Estimated by a model fitted to DFT

Within ML-estimated r2SCAN+rVV10, a Re(0001) coating on WSi-terminated W5Si3(110) (remark: this method has passed no lab check, and failed one on pairs that react) is found to have an interfacial cleavage energy of 5.04 J/m^2.
Within ML-estimated r2SCAN+rVV10, HfGe2(001)/RbLuSe2(10-14) (remark: this method failed a lab check: work of separation) is found to have a work of separation (WoS) of 0.65 J/m^2.
Within ML-estimated r2SCAN+rVV10, TiTc(111)/SrSe(100) (remark: this method failed a lab check: work of separation) is found to have a work of separation (WoS) of 1.24 J/m^2.
Within ML-estimated r2SCAN+rVV10, Ba2ZnSb2(110)/NaYS2(0001) is found to have a work of separation (WoS) of 0.74 J/m^2.
BaAg2(011)/ZnCr2O4(111) was studied in ML-estimated r2SCAN+rVV10 (remark: this method failed a lab check: work of separation), where its work of separation (WoS) equals 1.8 J/m^2.
V8N(100)/PrCd(100) was studied in ML-estimated r2SCAN+rVV10, where its work of separation (WoS) equals 3.15 J/m^2.
ilmenite-type CaSnO3(01-12)/B6As(01-12) was studied in ML-estimated r2SCAN+rVV10, where its work of separation (WoS) equals 3.03 J/m^2.
Within ML-estimated r2SCAN+rVV10, P-6m2 ZrTe(11-20) on P63/mmc Zr2InN(10-10) is found to have a work of separation (WoS) of 1.29 J/m^2.